Surrogate-model predictions

[ML-HSE06] Hf0.5Zr0.5O2 in hafnia's polar orthorhombic form, with Hf and Zr in alternate (001) planes, complex of Ca in place of one Zr atom and substitutional Cd on the Zr sublattice (remark: shallow levels aren't counted): ε(+1/0) referenced to the valence band edge = 0.48 eV
[ML-estimated HSE06] theta-Al2O3, B at an Al site paired with an extra, interstitial C atom (remark: shallow levels aren't counted): 0/-1 thermodynamic level (from VBM) = 5.01 eV
[ML-estimated HSE06] m-HfO2, complex of an extra, interstitial Cr atom and an O interstitial (remark: shallow levels aren't counted): 0/-1 thermodynamic level (from VBM) = 3.47 eV
[ML-predicted HSE06] zinc-blende InP in F-43m, As-on-In substitution next to N substituting for P (remark: shallow levels aren't counted): +1/0 level, VBM-referenced = 0.57 eV
[ML-estimated HSE06] C-type Sc2O3, Ca replacing a Sc atom beside C on the Sc site (remark: shallow levels aren't counted): thermodynamic 0/-2 level above the valence band = 4.49 eV
[estimated HSE06] Cu2O in Pn-3m, As_Cu-Y_Cu complex (remark: shallow levels aren't counted): transition level above valence band (+1/0) = 1.47 eV
[ML-HSE06] rutile SnO2 in P42/mnm, 1NN complex of one Cu atom in an interstitial position with an extra Be atom between lattice sites (remark: shallow levels aren't counted): ε(+3/+1) above the valence band maximum = 2.58 eV
[ML-HSE06] C in Fd-3m, nearest-neighbour pair of Sn at a site normally held by C and Si at a site normally held by C (remark: shallow levels aren't counted): +1/0 thermodynamic level (from VBM) = 1.18 eV
[surrogate HSE06] SiGe, ordered as zinc blende (the real alloy is random), substitutional Zn on the Ge site and Cr at an interstitial site side by side (remark: shallow levels aren't counted): thermodynamic charge transition level (0/-1) from the valence band = 0.84 eV
[surrogate HSE06] zinc-blende ZnS, 1NN complex of one Ta atom in place of a host Zn atom with an extra Cl atom between lattice sites (remark: shallow levels aren't counted): energy of the +1/0 transition above the valence band top = 0.69 eV
[ML-estimated HSE06] β-Si3N4, Sn-on-Si substitution as a nearest neighbour of C occupying one N site (remark: shallow levels aren't counted): transition level above valence band (+1/0) = 1.29 eV
[estimated HSE06] bulk 2H-MoS2, Na_Mo-Na_i pair (remark: shallow levels aren't counted): transition level above valence band (0/-1) = 0.36 eV
[estimated HSE06] 4H-SiC, Li_i defect directly beside a single Cr atom replacing C (remark: shallow levels aren't counted): +1/0 level, VBM-referenced = 2.26 eV
[surrogate HSE06] zinc-blende CdTe, Mn atom at an interstitial site next to a Mn_i interstitial (remark: shallow levels aren't counted): ε(+2/+1) − E_V = 0.97 eV
[estimated HSE06] hexagonal La2O3, Ge_La-Sb_La pair (remark: shallow levels aren't counted): ε(+1/-1) referenced to the valence band edge = 3.38 eV
[ML-predicted HSE06] anatase TiO2, In_Ti-Nb_Ti complex (remark: shallow levels aren't counted): +2/+1 ionization level above the VBM = 0.62 eV